Calculated results with some random noise added

compound	symmetry	system	method	remark	result
4H-SiC	-	S_C-O_i pair	approximate HSE06	S_C–O_i(+2) is lower with its parts further apart	transition level above valence band (+2/0) 1.78 eV
polar orthorhombic HfO2	-	C_O-La_Hf complex	approximate HSE06	-	energy of the -1/-2 transition below the conduction band bottom 2.24 eV
α-Al2O3	R-3c	La_Al substitution paired with Mg replacing an Al atom	approximate HSE06	-	association energy for La_Al(+2) + Mg_Al(0) → La_Al–Mg_Al(+2) 0.64 eV
alpha-quartz SiO2	P3221	As on Si's site next to interstitial O	approximate HSE06	-	fixed-charge binding energy for As_Si(0) + O_i(-1) → As_Si–O_i(-1) 3.34 eV
wurtzite GaN	-	complex of a vacant Ga site and a N vacancy	approximate HSE06	-	binding energy (attraction positive) for v_Ga(+1) + v_N(+2) → v_Ga–v_N(+3) 1.73 eV
diamond cubic Si	-	complex of B on the Si site and a missing Si atom	approximate HSE06	-	energy lowering upon pairing, B_Si(-1) + v_Si(+2) → B_Si–v_Si(+1) 1.1 eV